Predictions of a model fitted to DFT for possibly hypothetical materials (not simulated directly)

Crystal & Symmetry & System & Theory & Remark & Result \\
\hline
amorphous Si$_{0.64}$Sr$_{0.36}$O$_{0.961}$N$_{0.452}$ & - & - & ML-r2SCAN & a learned potential made the glass & formation energy -2.46 eV/atom \\
Ca$_{16}$Sn$_{15}$O$_{46}$(CO$_{2}$) & P-1 & - & ML-r2SCAN & - & static permittivity 15.9 \\
C$_{3}$H$_{7}$NO$_{4}$ & Pna2$_{1}$ & - & ML-r²SCAN+rVV10 & - & shear modulus 9.3 GPa \\
SmGaO$_{3}$ & R-3c & neutral Ga-site vacancy (V$_{\mathrm{Ga}}$), Ga-rich & ML-r2SCAN & - & defect formation energy 9.08 eV \\
MoN(0001) covered by Nb(110) & - & - & ML-r²SCAN+rVV10 & this method failed a lab check & work of separation 5.33 J/m² \\
LaSc$_{2}$Al & P4/mmm & - & ML-r2SCAN & - & bulk modulus 52 GPa \\
a-SiO$_{2}$/PaO_x/a-HfO$_{2}$ (3.6×10¹⁴ Pa atoms/cm² in the interlayer) & - & - & ML-r2SCAN & a learned potential made the glass; this method failed a lab check; the HfO2 is largely crystalline & threshold shift -0.213 V \\
RuAl(110) on HfGeO4(112) (scheelite structure) & - & - & ML-r²SCAN+rVV10 with HSE06 band edges & - & electron barrier 2.63 eV \\
Hf$_{3}$Mn$_{2}$Ru & P4/mmm & - & ML-r2SCAN & - & plasma frequency 3.82 eV \\
USb$_{2}$O$_{6}$ & C2/m & - & ML-r2SCAN & - & electronic permittivity by r2SCAN 5.19 \\
AgNaIn2Cl8 & I-4 & - & ML-r²SCAN+rVV10 & - & hole mass 9.0 m_e \\
Ba7Ga2Se6F8 & C2/m & (001) surface, from the bulk band edges & ML-r2SCAN & - & ionization potential 4.53 eV \\